Estimates, from a fitted model

compound | ML-estimated fundamental gap [eV]
LiNb3(GaO3)4: 2.4
samarium europium mercury sulfide (Sm0.51Eu0.49Hg3S4): 1.8
SnSe0.41S0.59: 1.0
RbSmNb0.04Mo1.96O8: 3.7
Pr1.5Gd0.5Te4O11: 3.7
magnesium iron aluminum oxide (MgFe1.5Al0.5O4): 2.1
ytterbium holmium aluminum oxide (Yb2.97Ho0.03Al5O12): 4.1
barium nitride (Ba3N2) (Ia-3): 0.8
Pnma GeS0.8Se0.2: 1.5
cerium thallium silver sulfide (Ce2TlAgS5): 1.5
yttrium tin sulfide (Y0.1Sn0.9S2): 2.0
cesium lanthanum cadmium selenide (CsLaCdSe3): 2.7
In2KSbP2S9: 2.6
Ag2BeGeS4: 2.9
Ta2SiTe4: 0.23
R-3m Sc2SeTe2: 0.75